Estimates for ideal, clean interfaces

orthorhombic ZrPtGe(101) on a rock-salt PaAs(100) substrate by ML-r2SCAN+rVV10 → work of separation (WoS) 2.13 J/m²
trigonal NiTe2(0001) on a cubic LiZn(111) substrate by ML-r2SCAN+rVV10 → work of separation (WoS) 0.94 J/m²